Estimated by a model fitted to DFT

ML-predicted HSE predicts that the Hf-O pair (Hf_Zn–O_i) in IGZO (space group P2/m) (an ordered alloy) has an E_bind (energy cost of separating the pair) for neutral defects of 2.69 eV. ML-estimated HSE predicts that the P-H pair (P_Ti–H_i) in rutile (titania) has an E_bind (energy cost of separating the pair) for neutral defects of 0.62 eV. ML-HSE gives the F-O pair (F_N–O_N) in boron nitride (space group F-43m) an E_bind (energy cost of separating the pair) for Fermi energy at the conduction band edge of 1.76 eV. ML-estimated HSE predicts that the P-S pair (P_Si–S_C) in β-silicon carbide has an E_bind (energy cost of separating the pair) for P_Si[+1] + S_C[+2] + 2 e⁻ -> (P_Si–S_C)[+1] of -0.18 eV. ML-predicted HSE predicts that the Sn-Ti pair (Sn_In–Ti_Ga) in CuAu-I ordered In0.5Ga0.5As (an ordered alloy) has an E_bind (energy cost of separating the pair) for Fermi energy at the conduction band edge of -0.27 eV. surrogate HSE gives the Mg-K pair (Mg_Ga–K_i) in ZB gallium(III) arsenide an E_bind (energy cost of separating the pair) for Mg_Ga[−1] + K_i[+1] -> (Mg_Ga–K_i)[0] of 0.42 eV. ML-HSE predicts that the C-P pair (C_O–P_O) in beta-gallia has an E_bind (energy cost of separating the pair) for C_O[+4] + P_O[+1] -> (C_O–P_O)[+5] of -0.15 eV. estimated HSE gives Ca on Mg's site next to Na on Mg's site in MgO (space group Fm-3m) an E_bind (energy cost of separating the pair) for Ca_Mg[0] + Na_Mg[0] -> (Ca_Mg–Na_Mg)[0] of 0.24 eV. surrogate HSE predicts that the Cl-In pair (Cl_O–In_Zr) in monoclinic zirconium oxide (space group P21/c) has an E_bind (energy cost of separating the pair) for Cl_O[+3] + In_Zr[−1] -> (Cl_O–In_Zr)[+2] of 1.27 eV. surrogate HSE gives the Be-Si pair (Be_Ca–Si_Ca) in α-calcium fluoride an E_bind (energy cost of separating the pair) for Be_Ca[+2] + Si_Ca[+2] -> (Be_Ca–Si_Ca)[+4] of -0.15 eV. surrogate HSE predicts that La on Hf's site next to a vacancy of Hf in monoclinic HfO2 (space group P21/c) has an E_bind (energy cost of separating the pair) for La_Hf[−1] + V_Hf[+1] -> (La_Hf–V_Hf)[0] of 1.34 eV. ML-predicted HSE predicts that Ta on Ga's site next to a vacancy of N in wurtzite GaN (space group P63mc) has an E_bind (energy cost of separating the pair) for neutral defects of 2.11 eV. surrogate HSE gives the Ge-Mo pair (Ge_C–Mo_C) in cubic diamond (carbon) an E_bind (energy cost of separating the pair) for Fermi energy at the conduction band edge of -0.33 eV. surrogate HSE gives Sn on Si's site next to a vacancy of O in alpha-quartz SiO2 (space group P3221) an E_bind (energy cost of separating the pair) for Fermi energy at the conduction band edge of 2.14 eV. ML-estimated HSE predicts that As on B's site next to Zr on B's site in cubic BAs (space group F-43m) has an E_bind (energy cost of separating the pair) for neutral defects of 0.24 eV. ML-HSE gives the P-Cl pair (P_Y–Cl_i) in cubic yttrium(III) oxide (space group Ia-3) an E_bind (energy cost of separating the pair) for P_Y[0] + Cl_i[−1] -> (P_Y–Cl_i)[−1] of 0.99 eV. estimated HSE gives the Sr-H pair (Sr_Mo–H_i) in 2H-molybdenum(IV) sulfide an E_bind (energy cost of separating the pair) for Sr_Mo[−2] + H_i[+1] -> (Sr_Mo–H_i)[−1] of 1.39 eV. surrogate HSE predicts that the Li-Fe pair (Li_Zn–Fe_i) in wurtzite zinc(II) oxide has an E_bind (energy cost of separating the pair) for neutral defects of 3.39 eV. surrogate HSE gives the C-Be pair (C_O–Be_i) in ordered Hf0.5Zr0.5O2 (space group Pc) (an ordered alloy) an E_bind (energy cost of separating the pair) for neutral defects of 4.73 eV. estimated HSE predicts that Ge on Si's site next to P on Si's site in diamond cubic Si (space group Fd-3m) has an E_bind (energy cost of separating the pair) for Ge_Si[0] + P_Si[+1] -> (Ge_Si–P_Si)[+1] of -0.01 eV. ML-estimated HSE gives interstitial Cr next to interstitial H in zinc-blende SiGe (space group F-43m) (an ordered alloy) an E_bind (energy cost of separating the pair) for neutral defects of 1.75 eV. ML-HSE predicts that Nb on Si's site next to a vacancy of N in Si2N2O (space group Cmc21) has an E_bind (energy cost of separating the pair) for Nb_Si[−1] + V_N[−1] -> (Nb_Si–V_N)[−2] of 1.35 eV. ML-predicted HSE gives the Ca-Fe pair (Ca_In–Fe_i) in bixbyite indium sesquioxide an E_bind (energy cost of separating the pair) for neutral defects of 2.68 eV. surrogate HSE gives the Si-Zn pair (Si_N–Zn_Si) in beta-silicon nitride an E_bind (energy cost of separating the pair) for Si_N[+1] + Zn_Si[−1] -> (Si_N–Zn_Si)[0] of 3.02 eV. ML-HSE gives S on N's site next to Sn on Al's site in wurtzite AlN (space group P63mc) an E_bind (energy cost of separating the pair) for Fermi energy at the conduction band edge of 1 eV. ML-HSE gives Be on Al's site next to Cl on O's site in α-Al2O3 (space group R-3c) an E_bind (energy cost of separating the pair) for Fermi energy at the conduction band edge of 0.9 eV. surrogate HSE gives the Al-P pair (Al_In–P_In) in zinc-blende indium(III) phosphide an E_bind (energy cost of separating the pair) for Al_In[0] + P_In[0] -> (Al_In–P_In)[0] of 0.11 eV. ML-HSE predicts that the La-Li pair (La_Sr–Li_Sr) in tetragonal strontium titanium oxide (space group I4/mcm) has an E_bind (energy cost of separating the pair) for La_Sr[+1] + Li_Sr[−1] -> (La_Sr–Li_Sr)[0] of -0.09 eV. surrogate HSE gives the Mo-Zn pair (Mo_Hf–Zn_Hf) in hafnium orthosilicate (space group I41/amd) an E_bind (energy cost of separating the pair) for Mo_Hf[+2] + Zn_Hf[−2] -> (Mo_Hf–Zn_Hf)[0] of 1.38 eV. ML-predicted HSE gives the Mn-Sb pair (Mn_Sn–Sb_Sn) in α-stannous oxide (space group P4/nmm) an E_bind (energy cost of separating the pair) for Mn_Sn[−1] + Sb_Sn[+1] -> (Mn_Sn–Sb_Sn)[0] of 0.31 eV. ML-HSE gives Cl on O's site next to Hf on La's site in hexagonal La2O3 (space group P-3m1) an E_bind (energy cost of separating the pair) for Cl_O[+1] + Hf_La[−1] -> (Cl_O–Hf_La)[0] of 0.78 eV. estimated HSE gives Ga on Sn's site next to interstitial Cr in rutile SnO2 (space group P42/mnm) an E_bind (energy cost of separating the pair) for neutral defects of 3.03 eV.